Surrogate-model predictions

* β-Ga2O3 [C2/m], F on O's site next to interstitial Cu: ML-predicted HSE association energy (energy released on pairing) for (F_O–Cuᵢ)²⁺ formed from F_O¹⁺ + Cuᵢ¹⁺ -0.29 eV